Estimates, from a fitted model

# ML-estimated energy gap [eV]
Cu1.32Li0.68ZnSnS4: 1.73
RbCu0.2Au0.8I3: 1.05
Rb9Bi13Te24: 0.51
Pb0.7Mn0.3I2: 2.55
Pd0.03Pb2.97SbSe4I: 1.05
MgTiO2.85S0.15: 3.26
RbBaF3: 9.91
LaGaSO6: 6.35